Predictions of a model fitted to DFT for materials that may not exist

TiEr2S5 [C2/c, no. 15], neutral sulfur-site vacancy (VS), S-rich regime | ML-r2SCAN+rVV10 | formation enthalpy: 2.50 eV
Ba11As4Te5 [C2, no. 5], neutral tellurium-site vacancy (VTe), Te-rich regime | ML-DFT-r2SCAN | formation enthalpy: 4.44 eV
Ga2Ni3Ca [P6/mmm, no. 191], neutral calcium-site vacancy (VCa), Ca-rich regime | ML-DFT-PBEsol | formation enthalpy: 3.04 eV
TaHf4N5 [I4/mmm, no. 139], neutral nitrogen-site vacancy (VN), N-rich regime | ML-DFT-r2SCAN | formation enthalpy: 1.42 eV
FrUP2O8 [P-3m1, no. 164], neutral uranium-site vacancy (VU), U-rich regime | ML-DFT-r2SCAN | formation enthalpy: 15.42 eV
GeSe2 [P-3m1], neutral Se vacancy, Se-rich | ML-r2SCAN+rVV10 | formation enthalpy: 0.88 eV
Sr3ZrSe5 [Pmma], neutral Se vacancy, Se-rich | ML-DFT-r2SCAN | formation enthalpy: 3.37 eV
Co2Ca4O9 [P-3c1, no. 165], neutral cobalt-site vacancy (VCo), Co-rich regime | ML-DFT-r2SCAN | formation enthalpy: 5.81 eV
AlAc3Se6 [Cmc21, no. 36], neutral selenium-site vacancy (VSe), Se-rich regime | ML-DFT-r2SCAN | formation enthalpy: 4.04 eV
Pd5P8S2 [P21/c, no. 14], neutral phosphorus-site vacancy (VP), P-rich regime | ML-r2SCAN+rVV10 | formation enthalpy: 2.51 eV
AgAs [I41md, no. 109], neutral arsenic-site vacancy (VAs), As-rich regime | ML-DFT-r2SCAN | formation enthalpy: 0.85 eV
MoV2Nb [P4/mmm, no. 123], neutral molybdenum-site vacancy (v_{Mo}), Mo-rich regime | ML-DFT-r2SCAN | formation enthalpy: 3.18 eV
CuPb2S3 [Immm], neutral S vacancy, S-rich | ML-r2SCAN+rVV10 | formation enthalpy: 0.64 eV
Te9Ru2W [P21/m, no. 11], neutral ruthenium-site vacancy (VRu), Ru-rich regime | ML-r2SCAN+rVV10 | formation enthalpy: 1.68 eV
Pd6AlGe [P4/mmm], neutral Ge vacancy, Ge-rich | ML-DFT-r2SCAN | formation enthalpy: 2.42 eV
V3In2Na3O12 [Ia-3d, no. 230], neutral oxygen-site vacancy (v_{O}), O-rich regime | ML-r2SCAN+U | formation enthalpy: 4.78 eV
Ag7Ca2 [Cmcm, no. 63], neutral silver-site vacancy (VAg), Ag-rich regime | ML-DFT-r2SCAN | formation enthalpy: 0.69 eV
Bi2CuSe4 [I-42m, no. 121], neutral selenium-site vacancy (VSe), Se-rich regime | ML-DFT-r2SCAN | formation enthalpy: 0.40 eV
Ru4Mn [Immm, no. 71], neutral manganese-site vacancy (VMn), Mn-rich regime | ML-DFT-r2SCAN | formation enthalpy: 2.52 eV
NdZnSbO [P4/nmm], neutral Zn vacancy, Zn-rich | ML-DFT-r2SCAN | formation enthalpy: 0.45 eV
WNiO4 [C2/m, no. 12], neutral oxygen-site vacancy (VO), O-rich regime | ML-DFT-r2SCAN | formation enthalpy: 4.85 eV
TaInBa2O6 [Fm-3m, no. 225], neutral oxygen-site vacancy (VO), O-rich regime | ML-DFT-r2SCAN | formation enthalpy: 5.28 eV
C3H2O4 [P41212, no. 92], neutral oxygen-site vacancy (VO), O-rich regime | ML-DFT-HSE06 | formation enthalpy: 2.91 eV
Pd4BiIn12La2 [P1, no. 1], neutral indium-site vacancy (VIn), In-rich regime | ML-DFT-r2SCAN | formation enthalpy: 0.71 eV
LaBiO3 [Pna21, no. 33], neutral bismuth-site vacancy (VBi), Bi-rich regime | ML-DFT-r2SCAN | formation enthalpy: 4.77 eV
Mg4F [P4/nbm, no. 125], neutral fluorine-site vacancy (VF), F-rich regime | ML-DFT-r2SCAN | formation enthalpy: 5.10 eV
ordered In1.5Ga0.5O3 [R-3, no. 148], neutral gallium-site vacancy (VGa), Ga-rich regime | ML-DFT-r2SCAN | formation enthalpy: 9.91 eV
B13Si3N12 [P-3m1, no. 164], neutral nitrogen-site vacancy (VN), N-rich regime | ML-DFT-r2SCAN | formation enthalpy: 6.42 eV
Co6YGe6 [P6/mmm, no. 191], neutral yttrium-site vacancy (VY), Y-rich regime | ML-DFT-r2SCAN | formation enthalpy: 2.30 eV
In2Ca6As2Se5 [R3m, no. 160], neutral selenium-site vacancy (VSe), Se-rich regime | ML-r2SCAN+rVV10 | formation enthalpy: 4.98 eV
La2NiW [P63/mmc, no. 194], neutral nickel-site vacancy (VNi), Ni-rich regime | ML-DFT-r2SCAN | formation enthalpy: 1.16 eV
ZnTiO3 [R-3], neutral Ti vacancy, Ti-rich | ML-DFT-r2SCAN | formation enthalpy: 13.71 eV